Neural-network predictions for materials that may not exist.

At the ML-r2SCAN meta-GGA level, Zr₃Ta₆NbFeMo in Cm shows a wavelength (dip in reflectance) of 461 nm.
At the ML-r2SCAN+rVV10 level, TeYSb in P4/nmm shows a wavelength (dip in reflectance) of 559 nm.
At the ML-r2SCAN meta-GGA level, Co₂CuAg in F4̄3m shows a wavelength (dip in reflectance) of 457 nm.
At the ML-r2SCAN meta-GGA level, Li2La4Hg3Ge10 in Pmm2 shows a wavelength (dip in reflectance) of 484 nm.